Estimated by a model fitted to DFT

With ML-estimated r2SCAN+rVV10, we obtain for CuAu(101) on YSi(111) (CrB structure) (remark: this method has passed no lab check, and failed one on pairs that react) an interfacial cleavage energy of 2.21 J/m2.